Neural-network predictions for real and hypothetical materials:

According to ML-r2SCAN+U, a neutral oxygen vacancy in RhCoAsO6 [P-31c, no. 163] (O-rich) has a formation energy of 2.2 eV.
According to ML-r2SCAN, a neutral nitrogen vacancy in NpU2Na3N6 [C2/m, no. 12] (N-rich) has a formation energy of 2.9 eV.
According to ML-r2SCAN, a neutral Au vacancy in SrPdAu4 [Cmcm] (Au-rich) has a formation energy of 0.6 eV.
According to ML-r2SCAN, a neutral silicon vacancy in Bi2Si2O7 [P43212, no. 96] (Si-rich) has a formation energy of 12.1 eV.
At the ML-r2SCAN level, a neutral Zn vacancy in ZnWO4 [Pnma] (Zn-rich) shows a formation energy of 6.8 eV.
According to ML-r2SCAN, a neutral Sn vacancy in Cu2Sn [Fd-3m] (Sn-rich) has a formation energy of 0.7 eV.
At the ML-r2SCAN level, a neutral Zr vacancy in Sc3Zr2 [P63/mmc] (Zr-rich) shows a formation energy of 2.2 eV.
At the ML-r2SCAN level, a neutral niobium vacancy in lithium niobite (LiNbO2) (Nb-rich) shows a formation energy of 3.7 eV.
According to ML-r2SCAN, a neutral fluorine vacancy in GdSr2N2F [Pnma, no. 62] (F-rich) has a formation energy of 6.3 eV.
At the ML-r2SCAN+rVV10 level, a neutral mercury vacancy in ordered Hg0.25Zn0.75Te [P-43m, no. 215] (Hg-rich) shows a formation energy of 1.5 eV.
At the ML-r2SCAN level, a neutral aluminum vacancy in Al5N4 [P3m1, no. 156] (Al-rich) shows a formation energy of 1.0 eV.
According to ML-r2SCAN, a neutral zinc vacancy in Zn3La [Pmmn, no. 59] (Zn-rich) has a formation energy of 0.9 eV.
At the ML-r2SCAN level, a neutral bismuth vacancy in Bi5TlTi3 [P6/mmm, no. 191] (Bi-rich) shows a formation energy of 1.0 eV.
According to ML-r2SCAN, a neutral oxygen vacancy in RuGe2O6 [P-31m, no. 162] (O-rich) has a formation energy of 4.2 eV.
At the ML-r2SCAN level, a neutral silicon vacancy in Ag4La3Si2 [C2/m, no. 12] (Si-rich) shows a formation energy of 2.0 eV.
At the ML-r2SCAN level, a neutral palladium vacancy in Pd5MgP [P4/mmm, no. 123] (Pd-rich) shows a formation energy of 1.4 eV.